Machine-learning estimates, not calculations

Task: estimate the estimated r²SCAN+rVV10 result for Cmcm ScGe(010) on R-3m LaCuO2(01-12) (remark: this method failed a lab check: work of separation).
Answer: W<sub>sep</sub> 1.6 J/m2

Q: What does estimated r²SCAN+rVV10 give for P6/mmm FeSn(10-10) on Fd-3m ZrMo2(110)?
A: The W<sub>sep</sub> is 3.4 J/m2.

Q: What does estimated r²SCAN+rVV10 give for a FeNi<sub>3</sub>(100) (Pm-3m)/niobium carbide (100) (Fm-3m) junction?
A: The W<sub>sep</sub> is 3.5 J/m2.

Task: estimate the estimated r²SCAN+rVV10 result for P63/mmc Os(0001) on P21212 Pd7Se4(010).
Answer: W<sub>sep</sub> 3 J/m2

Q: What does estimated r²SCAN+rVV10 give for a carbon(0001) (P6<sub>3</sub>/mmc)/potassium(111) (Im-3m) junction?
A: The W<sub>sep</sub> is 0.5 J/m2.

Q: What does estimated r²SCAN+rVV10 give for a LiPb(01-12) (R-3m)/distrontium silicide (100) (Pnma) junction (remark: this method failed a lab check: work of separation)?
A: The W<sub>sep</sub> is 0.8 J/m2.

Task: estimate the estimated r²SCAN+rVV10 result for Pm-3n W(110) on Pnma Ni2Si(001).
Answer: W<sub>sep</sub> 5.6 J/m2

Task: estimate the estimated r²SCAN+rVV10 result for a cobalt(0001) (P6<sub>3</sub>/mmc)/tantalum digermanide (0001) (P6<sub>2</sub>22) junction.
Answer: W<sub>sep</sub> 3.8 J/m2

Q: What does estimated r²SCAN+rVV10 give for a NiMnSb(110) (F-43m)/Ta<sub>2</sub>Se<sub>3</sub>(10-1) (P2<sub>1</sub>/m) junction?
A: The W<sub>sep</sub> is 0.9 J/m2.

Task: estimate the estimated r²SCAN+rVV10 result for I4/mcm Mo5Si3(110) on P63/mmc Tm(0001).
Answer: W<sub>sep</sub> 3.7 J/m2

Q: What does estimated r²SCAN+rVV10 give for a cobalt disilicide (111) (Fm-3m)/Sr<sub>2</sub>ZnN<sub>2</sub>(001) (I4/mmm) junction (remark: this method failed a lab check: work of separation)?
A: The W<sub>sep</sub> is 1.1 J/m2.

Q: What does estimated r²SCAN+rVV10 give for cadmium(0001)/Sn-terminated calcium stannate (010) (remark: this method failed a lab check: a work of adhesion's change between two substrates)?
A: The W<sub>sep</sub> is 1 J/m2.

Q: What does estimated r²SCAN+rVV10 give for a lithium selenide (111) (Fm-3m)/CaCd<sub>2</sub>As<sub>2</sub>(0001) (P-3m1) junction?
A: The W<sub>sep</sub> is 0.9 J/m2.

Q: What does estimated r²SCAN+rVV10 give for a niobium diboride (10-11) (P6/mmm)/ruthenium(10-11) (P6<sub>3</sub>/mmc) junction?
A: The W<sub>sep</sub> is 4.6 J/m2.

Q: What does estimated r²SCAN+rVV10 give for an YbIn(111) (Pm-3m)/TiIr<sub>3</sub>(111) (Pm-3m) junction?
A: The W<sub>sep</sub> is 3.4 J/m2.

Q: What does estimated r²SCAN+rVV10 give for a zirconium monotelluride (10-11) (P-6m2)/HoTl(110) (Pm-3m) junction?
A: The W<sub>sep</sub> is 2.2 J/m2.

Task: estimate the estimated r²SCAN+rVV10 result for Ce(001) on SrF2(111) (fluorite structure) (remark: this method failed a lab check: a work of adhesion's change between two substrates).
Answer: W<sub>sep</sub> 0.7 J/m2

Task: estimate the estimated r²SCAN+rVV10 result for a niobium phosphide (101) (I4<sub>1</sub>md)/zirconium carbide (100) (Fm-3m) junction.
Answer: W<sub>sep</sub> 2.2 J/m2

Task: estimate the estimated r²SCAN+rVV10 result for a Hf<sub>5</sub>Al<sub>3</sub>N(10-10) (P6<sub>3</sub>/mcm)/phosphorus pentoxide (100) (Pnma) junction (remark: this method failed a lab check: work of separation).
Answer: W<sub>sep</sub> 0.4 J/m2

Q: What does estimated r²SCAN+rVV10 give for a nickel(II) sulfide (02-21) (R3m)/NbIr<sub>3</sub>(110) (Pm-3m) junction?
A: The W<sub>sep</sub> is 3.3 J/m2.

Task: estimate the estimated r²SCAN+rVV10 result for a Mo<sub>3</sub>Al<sub>2</sub>C(100) (P4<sub>1</sub>32)/yttrium diboride (10-11) (P6/mmm) junction.
Answer: W<sub>sep</sub> 4.1 J/m2

Task: estimate the estimated r²SCAN+rVV10 result for a gallium selenide (0001) (P-6m2)/boron arsenide (111)B (F-43m) junction.
Answer: W<sub>sep</sub> 0.3 J/m2

Task: estimate the estimated r²SCAN+rVV10 result for P-6m2 WC(10-10) on P4/mbm Nb3B2(100).
Answer: W<sub>sep</sub> 5.3 J/m2

Q: What does estimated r²SCAN+rVV10 give for I4/mcm Ir3Si(101) on P63mc AlN(11-20) (remark: this method failed a lab check: work of separation)?
A: The W<sub>sep</sub> is 2.9 J/m2.

Q: What does estimated r²SCAN+rVV10 give for yttrium(0001)/C-terminated Ti<sub>3</sub>AlC(001) (remark: this method has passed no lab check, and failed one on pairs that react)?
A: The W<sub>sep</sub> is 2.6 J/m2.

Task: estimate the estimated r²SCAN+rVV10 result for a strontium sulfide (100) (Fm-3m)/rubidium iodate (11-20) (R3m) junction.
Answer: W<sub>sep</sub> 0.5 J/m2

Q: What does estimated r²SCAN+rVV10 give for a silver(110) (Fm-3m)/Cu<sub>2</sub>CdSiTe<sub>4</sub>(110) (I-42m) junction (remark: this method failed a lab check: work of separation)?
A: The W<sub>sep</sub> is 1.2 J/m2.

Q: What does estimated r²SCAN+rVV10 give for a cadmium tin phosphide (100) (I-42d)/lead sulfide (100) (Fm-3m) junction?
A: The W<sub>sep</sub> is 0.4 J/m2.

Q: What does estimated r²SCAN+rVV10 give for a dinickel germanide (101) (Pnma)/palladium(100) (Fm-3m) junction?
A: The W<sub>sep</sub> is 3.7 J/m2.

Task: estimate the estimated r²SCAN+rVV10 result for cadmium(0001)/niobium nitride (110) (remark: this method has passed no lab check, and failed one on pairs that react).
Answer: W<sub>sep</sub> 1.9 J/m2

Task: estimate the estimated r²SCAN+rVV10 result for a Sc<sub>5</sub>Ge<sub>3</sub>(0001) (P6<sub>3</sub>/mcm)/Ti<sub>5</sub>Al<sub>2</sub>C<sub>3</sub>(0001) (R-3m) junction.
Answer: W<sub>sep</sub> 3.4 J/m2

Task: estimate the estimated r²SCAN+rVV10 result for Im-3m Mo(110) on P63/mmc PtSn(10-10).
Answer: W<sub>sep</sub> 3 J/m2